ML-r²SCAN+rVV10 with HSE06 band edges predicts that cubic Na2Se(110) grown on orthorhombic RuAs2(001) has a valence band discontinuity ΔEv (positive if higher in Na2Se) of -1.6 eV. ML-r²SCAN predicts that the interface between Zr3Au and AlGaN2(000-1) has an interfacial energy γ of -0.6 J/m2.